Surrogate-model predictions

We ran ML-estimated r²SCAN+rVV10 on a Cu6Sn5(001)/CuSe2(010) junction and found that its work of separation is 1.2 J/m². When I4/mmm Pt2Si(101) on Pnma Nb2C(100) is calculated with ML-estimated r²SCAN+rVV10, the work of separation is 3.6 J/m². We ran ML-estimated r²SCAN+rVV10 on R-3m Bi(0001) on P63/mmc WB2(0001) and found that its work of separation is 1.6 J/m². We ran ML-estimated r²SCAN+rVV10 on Fm-3m Au(100) on P63/mmc Ru(10-11) and found that its work of separation is 3.4 J/m². When a ScNi2(111)/YZn(111) junction is calculated with ML-estimated r²SCAN+rVV10, the work of separation is 3.7 J/m². We ran ML-estimated r²SCAN+rVV10 on a CaCl2(110)/GaSb(110) junction and found that its work of separation is 0.3 J/m². We ran ML-estimated r²SCAN+rVV10 on a Ru(10-10)/Cd(10-10) junction and found that its work of separation is 3.2 J/m². When a PrScO3(100)/Cs2O(10-14) junction is calculated with ML-estimated r²SCAN+rVV10, the work of separation is 0.9 J/m².